Estimated by a model fitted to DFT

Task: estimate the ML-predicted HSE06 result for the 1NN complex of the N monovacancy with the K interstitial in w-AlN.
Answer: pair binding energy (v_N(-2) + K_i(+1) + e⁻ → v_N–K_i(-2)) 2.86 eV

Q: What does estimated r2SCAN give for the +2 state of interstitial Ge in WSe2 (bulk 2H)?
A: The energy barrier for diffusion (excluding formation) is 1.4 eV.

Q: What does ML-HSE06 give for the Sc_Zn-V_O pair in wurtzite ZnO?
A: The charge-conserving binding energy for Sc_Zn(+1) + v_O(0) → Sc_Zn–v_O(+1) is -0.37 eV.

Task: estimate the ML-predicted HSE06 result for the Se_O-C_i pair in m-HfO2.
Answer: binding energy (positive if they attract) (Se_O(+2) + C_i(+4) → Se_O–C_i(+6)) -1.09 eV

Q: What does ML-predicted HSE06 give for a complex of a Fe_C substitution and a Ni atom at an interstitial site in diamond?
A: The binding energy (positive if they attract) (Fe_C(0) + Ni_i(0) → Fe_C–Ni_i(0)) is 2.11 eV.

Task: estimate the ML-HSE06 result for a complex of O replacing a N atom and a N atom at an interstitial site in beta-Si3N4 (P63/m) (remark: shallow levels aren't counted).
Answer: +2/+1 thermodynamic level (from VBM) 0.02 eV

Task: estimate the ML-predicted HSE06 result for the C_Sc substitutional defect directly beside interstitial Cl in bixbyite Sc2O3 (remark: shallow levels aren't counted).
Answer: transition level above valence band (+1/0) 3.1 eV

Task: estimate the surrogate r2SCAN result for substitutional Zr on the B sublattice diffusing with a B vacancy in the -1 charge state in zinc-blende BAs.
Answer: migration barrier 3.73 eV

Task: estimate the ML-HSE06 result for a complex of a vacancy on the oxygen site and interstitial copper in anatase TiO2 (remark: shallow levels aren't counted).
Answer: E(+3/+1) − E_VBM 3.61 eV

Q: What does ML-estimated HSE06 give for substitutional As on the Zr sublattice next to Lu replacing a Zr atom in monoclinic ZrO2 (P21/c)?
A: The binding energy (positive if they attract) (Fermi level at the host's own trapped hole's level) is 0.31 eV.

Q: What does surrogate HSE06 give for the Li_Si-Sn_Si pair in α-quartz SiO2?
A: The stabilization energy of the pair in Li_Si(-2) + Sn_Si(0) → Li_Si–Sn_Si(-2) is 0.55 eV.

Q: What does ML-predicted HSE06 give for a nearest-neighbor pair of W replacing a Ca atom and Sr replacing a Ca atom in CaF2 (Fm-3m)?
A: The binding energy of the +3 complex is -0.36 eV.

Task: estimate the ML-predicted HSE06 result for the Co interstitial with a single Be interstitial as its nearest neighbour in silicon.
Answer: binding energy for E_F pinned at mid-gap 0.59 eV

Q: What does estimated HSE06 give for the Be_Ga-Y_Ga complex in cubic GaAs?
A: The binding energy at E_F = the conduction band's bottom is 0.13 eV.

Task: estimate the ML-estimated HSE06 result for a single Cl interstitial and an interstitial Cu atom on neighbouring sites in hexagonal GaN (remark: shallow levels aren't counted).
Answer: +1/0 level relative to the VBM 2.13 eV

Task: estimate the ML-estimated HSE06 result for La substituting for Si beside a Be_Si substitution in 4H-SiC (remark: shallow levels aren't counted).
Answer: ε(+1/0) above the valence band maximum 0.33 eV